A machine-learned model estimated all of the following values to approximate the stated functional; they are not calculations or measurements. Some random noise has been added.

Entry for a vacancy with two Bi and two Al on neighbouring lattice sites in diamond-cubic Ge: surrogate HSE06 total binding energy (neutral cluster relative to all its separate neutral parts, positive if bound) = about 4.2 eV.
For the complex formed when a single Zr interstitial joins the vacancy-centred S4V cluster in Si, surrogate HSE06 gives the trapping energy (energy released when the neutral cluster binds one more neutral interstitial) as 2.08 eV.
In the case of substitutional P at the buried interface of Pt2Ge-covered Ge(001) (remark: an idealized interface), the dopant segregation energy from surrogate r²SCAN is -1.5 eV.
Applied to the ScGe (CrB type)/Ge(111) heterointerface hosting the Ti interstitial (remark: an idealized interface), surrogate r²SCAN gives the bulk-to-interface segregation energy as -2.18 eV.
Surrogate r²SCAN predicts the segregation energy (minimum dopant energy over interface sites minus its energy within the semiconductor) for the Na_i defect at the interface that Ge(001) forms with VRh3 (relaxed from COD 1523066) (remark: an idealized interface) to be about -1.4 eV.
For ML MoS2 with an adsorbed Al atom sitting right next to one W atom adsorbed on the sheet (remark: all defects neutral), the defect-defect binding energy expected from surrogate HSE06 is about 0.21 eV.
Q: What is the surrogate HSE06 complex binding energy for neutral pair from neutral constituents (isolated defects minus complex) for Ge on Si's site next to Zr on Si's site in diamond cubic Si (Fd-3m)? A: 0.1 eV.
The surrogate HSE06 functional places the binding energy (neutral defects, positive if bound) for the W–Ta complex (W_i–Ta_i) in hexagonal La2O3 at 1.25 eV.
The interfacial dopant segregation energy for interstitial F at the interface of Al2Hf2O7 on Si(001) (remark: an idealized interface; a learned potential made the glass), according to surrogate r²SCAN, is -1.6 eV.
System: O in an interstitial position complexed with a C substitutional in diamond-cubic Ge; functional: surrogate HSE06; binding energy of the complex (positive means attraction) for neutral defects: about 0.5 eV.
